Machine-learning estimates, not calculations

With ML-r2SCAN+rVV10, we obtain for a tetragonal SrMoO4(001)/orthorhombic LaCrO3(001) stack a work of separation of 1 J/m². With ML-r2SCAN+rVV10, we obtain for a hexagonal Lu(10-11)/tetragonal Hf2Ge(101) stack a work of separation of 3 J/m². Calculations on a cubic VIr3(100)/cubic Bi2Ir2O7(100) stack with ML-r2SCAN+rVV10 yield a work of separation of 3.4 J/m². Calculations on a trigonal Mg4Nb2O9(0001)/cubic PrN(100) stack with ML-r2SCAN+rVV10 yield a work of separation of 1.2 J/m². With ML-r2SCAN+rVV10, we obtain for a hexagonal Cd(10-10)/tetragonal ZnGeAs2(110) stack (remark: this method failed a lab check: work of separation) a work of separation of 1 J/m². Calculations on P4/mmm CuAu(001) on R-3m RbLaSe2(0001) with ML-r2SCAN+rVV10 (remark: this method failed a lab check: work of separation) yield a work of separation of 0.3 J/m². With ML-r2SCAN+rVV10, we obtain for R-3m KLuS2(10-14) on P-4m2 AlInAs2(100) [zincblende (110)] a work of separation of 0.6 J/m². With ML-r2SCAN+rVV10, we obtain for a cubic HfIr3(111)/trigonal GeO2(10-10) stack (remark: this method failed a lab check: work of separation) a work of separation of 3.6 J/m². Calculations on Ru(0001) on CaWO4(001) (scheelite structure) with ML-r2SCAN+rVV10 (remark: this method failed a lab check: a work of adhesion's change between two substrates) yield a work of separation of 0.9 J/m². With ML-r2SCAN+rVV10, we obtain for a hexagonal AuSn(10-11)/orthorhombic Na2PtO2(011) stack (remark: this method failed a lab check: work of separation) a work of separation of 0.8 J/m². With ML-r2SCAN+rVV10, we obtain for Ti(0001)/B-terminated MgB2(0001) (remark: this method has passed no lab check, and failed one on pairs that react) a work of separation of 8 J/m². Calculations on a cubic HoTl(100)/tetragonal ZnIn2Se4(001) stack with ML-r2SCAN+rVV10 (remark: this method failed a lab check: work of separation) yield a work of separation of 2.6 J/m².